Estimated by a model fitted to DFT

We ran ML-r2SCAN+rVV10 on Ir(001) on Ti-ended Ti2GaC(0001) (211 MAX structure) (remark: this method has passed no lab check, and failed one on pairs that react) and found that its ideal work of separation is 6.91 J/m^2. When a film of orthorhombic Ru2Si(100) on hexagonal ZnS(10-10) [4H polytype] is calculated with ML-r2SCAN+rVV10 (remark: this method failed a lab check: work of separation), the ideal work of separation is 1.98 J/m^2. When a Na(110)/NiSi2(110) (fluorite structure) stack is calculated with ML-r2SCAN+rVV10 (remark: this method has passed no lab check, and failed one on pairs that react), the ideal work of separation is 1.37 J/m^2. We ran ML-r2SCAN+rVV10 on a film of orthorhombic Nb3B4(001) on rhombohedral In6WO12(12-3-1) (remark: this method failed a lab check: work of separation) and found that its ideal work of separation is 3.35 J/m^2. We ran ML-r2SCAN+rVV10 on a film of rhombohedral CuInO2(11-20) on rhombohedral NaRhO2(0001) and found that its ideal work of separation is 1.19 J/m^2. When a film of cubic LaNi2(100) on tetragonal Ca2ZnN2(001) is calculated with ML-r2SCAN+rVV10 (remark: this method failed a lab check: work of separation), the ideal work of separation is 1.77 J/m^2. We ran ML-r2SCAN+rVV10 on R-3c Ti2O3(01-12) on P43212 SiO2(001) (remark: this method failed a lab check: work of separation) and found that its ideal work of separation is 2.62 J/m^2. When a film of hexagonal MgMoN2(10-10) on orthorhombic BaI2(001) is calculated with ML-r2SCAN+rVV10, the ideal work of separation is 0.6 J/m^2. When a Ca(001)/Ti-terminated TiB2(0001) (aluminium diboride structure) stack is calculated with ML-r2SCAN+rVV10 (remark: this method has passed no lab check, and failed one on pairs that react), the ideal work of separation is 2.05 J/m^2. We ran ML-r2SCAN+rVV10 on a film of cubic ZnSe(110) on hexagonal LiO(10-12) and found that its ideal work of separation is 0.7 J/m^2. We ran ML-r2SCAN+rVV10 on a film of tetragonal Hf5Te4(110) on TaN(11-20) (P-6m2) and found that its ideal work of separation is 2.03 J/m^2. We ran ML-r2SCAN+rVV10 on a film of tetragonal In(001) on cubic CoO(100) (remark: this method failed a lab check: work of separation) and found that its ideal work of separation is 0.71 J/m^2.